SrCu$_3$V$_4$O$_{14}$ (C2, no. 5) by ML-r²SCAN+U shifted to the HSE06 gap => predicted absorption onset relative to the band gap 0.105 eV
NpSbS4 (C2/m) by ML-r²SCAN+rVV10 shifted to the HSE06 gap => predicted absorption onset relative to the band gap 0.227 eV
Ba2LaGa11O20 (Cm) by ML-r²SCAN shifted to the HSE06 gap => predicted absorption onset relative to the band gap 0.141 eV
Mo$_3$YLiO$_8$ (P3m1, no. 156) by ML-r²SCAN+U shifted to the HSE06 gap => predicted absorption onset relative to the band gap 0.111 eV
NbNa$_5$O$_4$F$_2$ (Amm2, no. 38) by ML-r²SCAN shifted to the HSE06 gap => predicted absorption onset relative to the band gap 0.416 eV
C15H13LiN2OS2 (P-1) by ML-r²SCAN+rVV10 shifted to the HSE06 gap => predicted absorption onset relative to the band gap 0.063 eV
Mo$_3$Na$_2$CsO$_6$ (P-3m1, no. 164) by ML-r²SCAN+U shifted to the HSE06 gap => predicted absorption onset relative to the band gap 0.211 eV
As(SeO3)F (P21/m) by ML-r²SCAN shifted to the HSE06 gap => predicted absorption onset relative to the band gap 0.167 eV
CaW$_2$O$_{10}$As$_2$ (Fddd, no. 70) by ML-r²SCAN+U shifted to the HSE06 gap => predicted absorption onset relative to the band gap 0.198 eV
BaPoO3 (P21/c) by ML-r²SCAN+rVV10 shifted to the HSE06 gap => predicted absorption onset relative to the band gap 0.156 eV
AlAg$_2$SbSe$_4$ (P1, no. 1) by ML-r²SCAN+rVV10 shifted to the HSE06 gap => predicted absorption onset relative to the band gap 0.324 eV
C$_5$H$_8$N$_4$O$_2$ (Pca2$_1$, no. 29) by ML-r²SCAN shifted to the HSE06 gap => predicted absorption onset relative to the band gap 0.066 eV
InNaI$_4$ (I-4, no. 82) by ML-r²SCAN+rVV10 shifted to the HSE06 gap => predicted absorption onset relative to the band gap 0.018 eV
C$_{15}$H$_{17}$NO$_2$ (P2$_1$, no. 4) by ML-r²SCAN+rVV10 shifted to the HSE06 gap => predicted absorption onset relative to the band gap 0.049 eV
C$_{16}$H$_{13}$ClN$_2$O$_4$Cr (P-1, no. 2) by ML-r²SCAN+rVV10 shifted to the HSE06 gap => predicted absorption onset relative to the band gap 0.032 eV
TiLi$_2$Rb$_2$S$_4$ (P4$_2$/mcm, no. 132) by ML-r²SCAN+rVV10 shifted to the HSE06 gap => predicted absorption onset relative to the band gap 0.319 eV